Estimates for ideal, clean interfaces

With ML-r2SCAN+rVV10, we obtain for a RbO(011)/InGaSb$_2$(100) [zincblende (110)] stack a work of separation of 0.3 J/m².
With ML-r2SCAN+rVV10, we obtain for I4/mcm Cr5B3(112) on P-3m1 Ag2BaS2(0001) (remark: this method failed a lab check: work of separation) a work of separation of 2.05 J/m².
Calculations on a cubic tantalum nitride (100)/dirhodium phosphide (100) stack with ML-r2SCAN+rVV10 yield a work of separation of 3.96 J/m².
With ML-r2SCAN+rVV10, we obtain for a Ca$_2$Ga$_2$O$_5$(010)/calcium metaniobate (010) stack a work of separation of 1.85 J/m².
Calculations on the molybdenum trioxide (100)/gold(001) interface with ML-r2SCAN+rVV10 (remark: this method failed a lab check: a work of adhesion's change between two substrates) yield a work of separation of 0.5 J/m².
Calculations on a gold(100)/rhodium(110) stack with ML-r2SCAN+rVV10 yield a work of separation of 3.38 J/m².
With ML-r2SCAN+rVV10, we obtain for the molybdenum monoboride (110)/vanadium(110) interface (remark: this method has passed no lab check, and failed one on pairs that react) a work of separation of 5.16 J/m².
With ML-r2SCAN+rVV10, we obtain for Fm-3m Co2FeSi(111) on Fm-3m ZrC(100) a work of separation of 3.74 J/m².
With ML-r2SCAN+rVV10, we obtain for a calcium metaantimonate (10-12)/Ba$_2$OTe(001) stack a work of separation of 1.13 J/m².
With ML-r2SCAN+rVV10, we obtain for a cesium(100)/Co$_2$MnSn(100) stack a work of separation of 1.05 J/m².
With ML-r2SCAN+rVV10, we obtain for a NbRh$_3$(110)/MgSe$_2$(110) stack (remark: this method failed a lab check: work of separation) a work of separation of 3.22 J/m².
Calculations on a titanium monoxide (001)/BiGaO$_3$(001) stack with ML-r2SCAN+rVV10 (remark: this method failed a lab check: work of separation) yield a work of separation of 2.03 J/m².
With ML-r2SCAN+rVV10, we obtain for a nickel(100)/zirconium nitride (100) stack a work of separation of 2.99 J/m².
Calculations on a silver sulfate (011)/potassium magnesium fluoride (110) stack with ML-r2SCAN+rVV10 yield a work of separation of 0.86 J/m².
Calculations on a nickel monoaluminide (110)/zirconium(0001) stack with ML-r2SCAN+rVV10 yield a work of separation of 3.74 J/m².
With ML-r2SCAN+rVV10, we obtain for a SrGa$_4$(112)/nickel monosilicide (111) stack a work of separation of 2.23 J/m².
With ML-r2SCAN+rVV10, we obtain for a nickel diantimonide (010)/RbNdSe$_2$(10-14) stack (remark: this method failed a lab check: work of separation) a work of separation of 0.43 J/m².
With ML-r2SCAN+rVV10, we obtain for a NbPd$_3$(112)/YCu$_5$(10-10) stack a work of separation of 3.32 J/m².
With ML-r2SCAN+rVV10, we obtain for the lanthanum oxybromide (001)/AgMg(110) interface (remark: this method failed a lab check: a work of adhesion's change between two substrates) a work of separation of 0.24 J/m².
Calculations on a LaMg(110)/ScPt(110) stack with ML-r2SCAN+rVV10 yield a work of separation of 2.01 J/m².
Calculations on a LaCu$_2$(10-11)/Ta$_4$AlC$_3$(0001) stack with ML-r2SCAN+rVV10 yield a work of separation of 3.08 J/m².
With ML-r2SCAN+rVV10, we obtain for a potassium hydride (110)/gallium phosphide (100) stack a work of separation of 1.28 J/m².
With ML-r2SCAN+rVV10, we obtain for a Nb$_3$Au(110)/Cu$_3$Sn(100) stack a work of separation of 3.53 J/m².
With ML-r2SCAN+rVV10, we obtain for a tungsten disilicide (110)/La$_3$TaO$_7$(110) stack (remark: this method failed a lab check: work of separation) a work of separation of 1.44 J/m².